Machine-learning estimates, not calculations

## hexagonal La2O3 (P-3m1), Hf_La substitution paired with Mn substituting for La
ML-predicted HSE06 results
binding energy (positive if they attract) (Hf_La(+1) + Mn_La(-2) → Hf_La–Mn_La(-1)): 0.55 eV

## α-quartz SiO2, Li_Si substitutional defect directly beside substitutional Cd on the Si site
ML-HSE06 results
remark: shallow levels aren't counted
ε(-1/-2) referenced to the valence band edge: 3.4 eV

## Hf0.5Zr0.5O2 in hafnia's polar orthorhombic form, with Hf and Zr in alternate (001) planes, W_Hf-Cu_i complex
ML-HSE06 results
fixed-charge binding energy for W_Hf(-3) + Cu_i(-1) → W_Hf–Cu_i(-4): 0.7 eV

## MgO (Fm-3m), Sn substituting for Mg adjacent to Sn substituting for Mg
ML-predicted HSE06 results
remark: shallow levels aren't counted
energy of the 0/-1 transition above the valence band top: 6.26 eV